Output of a DFT surrogate for known or invented materials.

When cubic In4CuPt3 (space group Im-3m) is calculated with ML-DFT-r2SCAN, the formation energy per atom is -0.4 eV atom⁻¹. When tetragonal Ni5SiBi (space group P4/mmm) is calculated with ML-DFT-r2SCAN, the formation energy per atom is -0.1 eV atom⁻¹. We ran ML-r2SCAN+rVV10 on rhombohedral BiTi4Se3 (space group R-3m) and found that its formation energy per atom is -1.0 eV atom⁻¹. When KNaTcH9 (space group Pnma) is calculated with ML-DFT-r2SCAN, the formation energy per atom is -0.3 eV atom⁻¹.